Ca3Ti4N7 (P2) by ML-DFT-PBEsol -> resistivity ρ at 300 K 96 μΩ·cm
O₁₆Se₇TeY₁₆ (I4/mmm, #139) by ML-DFT-r2SCAN -> electronic dielectric permittivity εel (r2SCAN meta-GGA) 5.57
RbS₃Zn₄ (P4/mmm, #123) by ML-DFT-r2SCAN -> resistivity ρ at 300 K 60 μΩ·cm
matlockite-type lanthanum oxychloride (001) covered by rhenium(0001) by ML-r²SCAN+rVV10 with HSE06 band edges -> n-SBH 1.70 eV
GeScSeY (R3m, #160) by ML-DFT-r2SCAN -> bulk modulus B 75 GPa
a-Be₀.₅Y₀.₅O₁.₅Al₀.₁₇ gate dielectric on gallium nitride by ML-r²SCAN with hybrid band edges (remark: a learned potential made the glass; this method failed a lab check) -> conduction-band edge of Be₀.₅Y₀.₅O₁.₅Al₀.₁₇ above that of GaN 2.02 eV
Pnma CaH2(001) on P4/mbm KAlF4(001) by ML-r²SCAN+rVV10 (remark: this method failed a lab check) -> work of separation (WoS) 0.32 J m-2
Sb3In4 (I4/mmm), (112) surface by ML-DFT-r2SCAN -> WF 4.33 eV
beryllium orthosilicate (P2₁/m, #11) by ML-DFT-HSE06 -> clamped-ion dielectric permittivity ε(∞) 2.68
MnV2O4 (I41/amd), (110) surface by ML-RPBE -> DFT-RPBE adsorption energy E_ads of H -0.03 eV
Cmce Bi2TeO6(010) on P42/nmc ZrO2(001) by ML-r²SCAN+rVV10 with HSE06 band edges -> valence-band edge of Bi₂TeO₆ above that of ZrO₂ 0.70 eV
KBaP (P-62m) by ML-DFT-r2SCAN -> estimated bandgap 1.11 eV
β-Al₀.₂₅In₀.₂₅Ga₁.₅O₃–β-Ga₁.₂₅Al₀.₇₅O₃ heterointerface grown on β-Al₀.₅Ga₁.₅O₃(2̄01) by an ML model of a dielectric-dependent hybrid with spin–orbit coupling (remark: this method failed a lab check) -> valence-band edge of β-Al₀.₂₅In₀.₂₅Ga₁.₅O₃ above that of β-Al₀.₇₅Ga₁.₂₅O₃ 0.28 eV
Cu5Sn (R32) by ML-PBEsol with spin–orbit coupling -> resistivity ρ at 300 K 7.3 μΩ·cm
dimanganese silicate olivine, (101) face by ML-DFT-r2SCAN -> surface energy γ 1.01 J m-2
amorphous Ge₁₅As₁₄Te₅₇S₁₄ by ML-r²SCAN with HSE06's shift (remark: a learned potential made the glass; this method failed a lab check) -> estimated Tauc bandgap Eg 0.74 eV